1. orthorhombic SrSi$_{2}$O$_{5}$ (Cmce): ML-r²SCAN predicted band gap 5.20 eV
2. Si₀.₆₅P₀.₂₉Al₀.₀₆O₂.₁₂ glass: ML-r²SCAN (remark: a learned potential made the glass) static dielectric constant 4.10
3. hexagonal La-Co-Sn-Ir compound La$_{6}$Co$_{2}$Sn$_{3}$Ir$_{6}$ (P$\bar{6}$2m), (20$\bar{2}$1)-oriented surface: ML-r²SCAN work function 3.21 eV
4. tetragonal calcium manganese telluride (CaMnTe$_{2}$) (I4/mmm), (105)-oriented surface: ML-r²SCAN surface energy 0.41 J/m²
5. crystalline NbIr in contact with HfO$_{2}$, with 7 O/nm² at the interface: ML-r²SCAN (remark: a learned potential made the glass; this method failed a lab check) effective work function 4.62 eV
6. monoclinic Sr$_{4}$SiSSe (Cc), (010)-oriented surface: ML-RPBE adsorption energy of OH by RPBE -1.76 eV
7. Ta$_{3}$Cu in contact with Al$_{2}$O$_{3}$: ML-r²SCAN (remark: a learned potential made the glass; this method failed a lab check) effective work function 3.92 eV
8. BaZr$_{0.25}$Ti$_{0.75}$O$_{3}$/PbHfO$_{3}$ heterojunction, strained to KNbO$_{3}$ (001): an ML model of a dielectric-dependent hybrid + SOC (remark: this method failed a lab check) hole barrier from the first layer into the second -0.74 eV
9. ML Sb$_{2}$Te$_{3}$ in contact with NbC(100): ML-r2SCAN+rVV10 with HSE06 band edges (remark: this method failed a lab check) electron barrier -0.37 eV
10. Si₀.₆₁Y₀.₃₃Zr₀.₀₆O₁.₈₄ glass: ML-r2SCAN with HSE06's shift (remark: a learned potential made the glass; this method failed a lab check) predicted Tauc gap 6.04 eV
11. tetragonal lanthanum cadmium antimonide (La$_{6}$Cd$_{5}$Sb) (I4mm): ML-r²SCAN shear modulus 20.7 GPa
12. Au4SiP8 (I-42m), (110) surface: ML-r²SCAN surface energy 0.62 J/m²
13. TaNbSiSnSe4 (P-6m2): ML-r2SCAN+rVV10 plasma frequency 3.33 eV
14. body-centered cubic K(110) on an orthorhombic Zn$_{2}$SnO$_{4}$(010) [spinel (110)] substrate: ML-r2SCAN+rVV10 with HSE06 band edges (remark: this method failed a lab check) electron barrier 0.09 eV
15. orthorhombic Sc$_{3}$IrGaAl$_{2}$Ge$_{2}$ (Amm2): ML-r²SCAN resistivity at 300 K 44.4 μΩ cm
16. monoclinic yttrium manganese titanium oxide (Y$_{2}$MnTiO$_{6}$) (P2$_{1}$/c): ML-HSE electronic permittivity 4.62
17. cubic strontium oxide (SrO) (Fm$\bar{3}$m), (110)-oriented surface, from the bulk band edges: ML-HSE ionization potential 4.62 eV
18. orthorhombic BaZnOS (Cmcm): ML-r²SCAN hole mass 0.80 m_e
19. hexagonal CsCu$_{12}$Ge$_{4}$Te$_{8}$ (P$\bar{6}$m2): ML-r2SCAN+rVV10 predicted band gap 0.00 eV
20. monoclinic Na$_{4}$TiTeS$_{3}$ (P2$_{1}$), (10$\bar{1}$)-oriented surface: ML-r2SCAN+rVV10 ionization potential 4.70 eV
21. melt-quenched amorphous (In$_{2}$O$_{3}$)$_{0.379}$(TiO$_{2}$)$_{0.552}$(ZnO)$_{0.069}$: ML-r2SCAN+rVV10 (remark: a learned potential made the glass) Young's modulus 112 GPa
22. melt-quenched amorphous Si$_{0.96}$Al$_{0.04}$O$_{1.78}$N$_{0.13}$: an ML model of a learned potential density 2.28 g/cm³
23. Mg3BeSi2O8 (P21/c): ML-r²SCAN bulk modulus 136 GPa
24. Pm-3m NbIr3(100) on I-42d SiO2(100), fit 2: ML-r2SCAN+rVV10 (remark: this method failed a lab check) work of separation 2.90 J/m²
25. monoclinic Rh$_{2}$S$_{2}$IBr (Cm), at 300 K: ML-r2SCAN+rVV10 isotopically pure lattice thermal conductivity 12.7 W/(m K)
26. ZrNi2Ga on SiGe(001): ML-r2SCAN with HSE06 band edges (remark: this method failed a lab check) electron barrier 0.51 eV
27. cubic CdSe(110) covered by rhombohedral CsICl$_{2}$(12$\bar{3}$2): ML-r2SCAN+rVV10 with HSE06 band edges valence offset (film less substrate) -1.09 eV
28. monolayer WSe2 on TiN(100): ML-r2SCAN+rVV10 with HSE06 band edges (remark: this method failed a lab check) electron barrier 0.20 eV
29. β-Ga$_{2}$O$_{3}$/β-AlGaO$_{3}$ heterojunction, strained to β-Al$_{0.5}$In$_{0.5}$GaO$_{3}$ ($\bar{2}$01): an ML model of a dielectric-dependent hybrid + SOC (remark: this method failed a lab check) electron barrier from the first layer into the second 0.80 eV
30. monoclinic Ta-Pd-Pt compound TaPd$_{2}$Pt$_{8}$ (C2/m), neutral Ta vacancy (VTa), Ta-rich: ML-r²SCAN defect formation energy 4.31 eV
31. Y3SbS (Pnma): ML-r2SCAN+rVV10 shear modulus 42.3 GPa
32. La3Cd on amorphous HfSiO4: ML-r²SCAN (remark: a learned potential made the glass; this method failed a lab check) effective work function 3.68 eV